Estimates, from a fitted model

Right, the ML-estimated formation enthalpy of GaH$_{3}$ is 0.16 eV/atom.